Calculated results with some random noise added

- h-BN (space group P63/mmc), O on N's site next to O on N's site: approximate HSE06 association energy for (O_N-O_N) (q = 0) from O_N (q = 0) + O_N (q = 0) (positive if bound) 2.28 eV
- 4H-SiC (space group P63mc), Mg on Si's site next to a vacancy of C: approximate HSE06 association energy for Fermi level at the valence band maximum (positive if bound) 1 eV
- monoclinic zirconia (space group P21/c), Nb_Zr-F_i pair: approximate HSE06 (remark: Nb_Zr–F_i(+2) can rearrange into a lower defect; Nb_Zr–F_i(+2) is lower with its parts further apart; Nb_Zr–F_i can rearrange into a lower defect; the host may rearrange around Nb_Zr–F_i(+2)) ε(+2/+1) − Ev 0.56 eV
- wurtzite zinc oxide, gold hopping between interstitial positions, q=+1: approximate r2SCAN 3D migration energy barrier Em 1.54 eV
- hexagonal gallium nitride, v_Ga-F_i pair: approximate HSE06 (remark: v_Ga–F_i(-4) may not be converged; v_Ga–F_i can rearrange into a lower defect) ε(-2/-4) − Ev 2.4 eV
- wurtzite aluminum nitride, Ca_Al-Hf_Al pair: approximate HSE06 association energy for Fermi level in the middle of the gap (positive if bound) 0.65 eV
- θ-Al2O3 (space group C2/m), N on O's site next to Si on Al's site: approximate HSE06 ε(+2/+1) − Ev 0.5 eV
- cubic yttrium oxide, Al_Y-Hf_Y pair: approximate HSE06 association energy for (Al_Y-Hf_Y) (q = +1) from Al_Y (q = 0) + Hf_Y (q = +1) (positive if bound) -0.25 eV
- monoclinic HfO2 (space group P21/c), N on O's site next to Y on Hf's site: approximate HSE06 (remark: N_O(+5) may not be converged) association energy for (N_O-Y_Hf) (q = +4) from N_O (q = +5) + Y_Hf (q = -1) (positive if bound) 1.66 eV
- quartz (silica) (space group P3221), Ga_Si-Li_i pair: approximate HSE06 (remark: Ga_Si–Li_i(-2) can rearrange into a lower defect; the host may rearrange around Ga_Si–Li_i(-2); some electrons of Ga_Si–Li_i(-2) may be the host's own; Ga_Si–Li_i can rearrange into a lower defect; the host may rearrange around Li_i(-1)) association energy for Fermi level at the conduction band minimum (positive if bound) 0.22 eV
- cubic indium phosphide (space group F-43m), O_P-Se_P pair: approximate HSE06 (remark: the host may rearrange around O_P–Se_P(0)) association energy for Fermi level at the conduction band minimum (positive if bound) 0.27 eV
- germanium-I, C_Ge-v_Ge pair: approximate HSE06 association energy for Fermi level at the valence band maximum (positive if bound) 0.2 eV
- Y3Al5O12 (space group Ia-3d), Li migration by the interstitial mechanism, garnet, charge +1: approximate r2SCAN 3D migration energy barrier Em 0.59 eV
- rock salt magnesium oxide, Ga_Mg-Ti_Mg pair: approximate HSE06 ε(+1/-1) − Ev 5.02 eV
- rutile tin dioxide, cobalt hopping between interstitial positions, q=+3: approximate r2SCAN (remark: At the highest saddle the closed shell isn't the lowest electronic state; If the spin changes on the way, to 2 unpaired electrons, the barrier in r2SCAN could be as low as 1.11 eV; If the spin changes on the way, to 2 unpaired electrons, the barrier in HSE06 could be as low as 0.92 eV; If the spin changes on the way, to 4 unpaired electrons, the barrier in r2SCAN in the smaller cell could be as low as 1.18 eV) migration energy along [0 0 1] 2.59 eV
- β-gallium oxide, vacancy-mediated sulfur diffusion on the oxygen sublattice, q=0: approximate r2SCAN migration energy along [0 1 0] 3.26 eV
- Cu2O (space group Pn-3m), Ru migration by the interstitial mechanism, cuprite, charge +1, unpaired electrons: 3: approximate r2SCAN (remark: The search reached its limit of time before it had tried every likely hop, so a lower path is likelier than usual; The lowest form's or the saddle's largest moves, in the smaller cell and then in HSE06, add up to over 0.8 Å, so HSE06's value is less sure) 3D migration energy barrier Em 0.7 eV
- cubic carbon (space group Fd-3m), B_C-O_C pair: approximate HSE06 association energy for neutral defects (positive if bound) 5 eV
- monoclinic HZO (space group Pc), C_O-Ti_Hf pair, an ordered alloy: approximate HSE06 ε(+2/-2) − Ev 2.97 eV
- bixbyite indium oxide (space group Ia-3), Sn_In-Zn_In pair: approximate HSE06 association energy for neutral defects (positive if bound) 2.46 eV
- cubic boron arsenide (space group F-43m), v_B center: approximate HSE06 ε(0/-1) − Ev 0.41 eV
- fluorite calcium fluoride, Na_Ca-v_Ca pair: approximate HSE06 (remark: the host may rearrange around Na_Ca–v_Ca(-1)) ε(-1/-2) − Ev 2.44 eV
- diamond cubic Si (space group Fd-3m), Bi on Si's site next to interstitial Si: approximate HSE06 association energy for (Bi_Si-Si_i) (q = -1) from Bi_Si (q = 0) + Si_i (q = -1) (positive if bound) 0.38 eV
- molybdenite (molybdenum disulfide) (space group P63/mmc), Cl_S-Se_S pair: approximate HSE06 (remark: Cl_S–Se_S(0) has its parts in two layers) association energy for (Cl_S-Se_S) (q = 0) from Cl_S (q = 0) + Se_S (q = 0) (positive if bound) -0.28 eV
- rhombohedral perovskite lanthanum aluminate, v_O-v_O pair: approximate HSE06 ε(+2/+1) − Ev 3.51 eV
- zinc-blende ZnS (space group F-43m), Ag on Zn's site next to a vacancy of Zn: approximate HSE06 (remark: Ag_Zn–v_Zn(+1) can rearrange into a lower defect; the host may rearrange around Ag_Zn–v_Zn(+1); the host may rearrange around Ag_Zn–v_Zn(0); Ag_Zn–v_Zn can rearrange into a lower defect) ε(+1/0) − Ev -0.07 eV
- α-quartz GeO2 (space group P3121), Hf on Ge's site next to N on O's site: approximate HSE06 association energy for (Hf_Ge-N_O) (q = -1) from Hf_Ge (q = 0) + N_O (q = -1) (positive if bound) -0.69 eV
- zinc blende ZnTe, N_Te-v_Zn pair: approximate HSE06 (remark: N_Te–v_Zn(+2) can rearrange into a lower defect; the host may rearrange around N_Te–v_Zn(+2); N_Te–v_Zn can rearrange into a lower defect) association energy for (N_Te-v_Zn) (q = +2) from N_Te (q = -1) + v_Zn (q = 0) + 3 h⁺ (positive if bound) 0.49 eV
- anatase (titanium dioxide), v_O-H_i pair: approximate HSE06 association energy for (v_O-H_i) (q = +3) from v_O (q = +2) + H_i (q = +1) (positive if bound) 0.16 eV
- zinc blende gallium phosphide, Cd_Ga-Mg_Ga pair: approximate HSE06 association energy for Fermi level at the valence band maximum (positive if bound) 0.8 eV
- wurtzite beryllium oxide (space group P63mc), B_Be-B_Be pair: approximate HSE06 (remark: B_Be–B_Be(-6) has rearranged away from the named sites; some electrons of B_Be–B_Be(-6) may be the host's own; B_Be–B_Be(-6) may not be converged) association energy for (B_Be-B_Be) (q = -6) from B_Be (q = -3) + B_Be (q = -3) (positive if bound) 1.52 eV
- hexagonal lanthanum oxide, tungsten hopping between interstitial positions, q=+2: approximate r2SCAN migration energy for two-dimensional diffusion in the (0 0 1) plane 1.75 eV